Learned estimates of DFT results for materials that may not exist.

Crystal; Space group; Theory; Efficiency of an ideal solar cell 0.5 μm thick by direct absorption [%]
BiBaIO6; P312; ML-r²SCAN shifted to the HSE06 gap; 0.1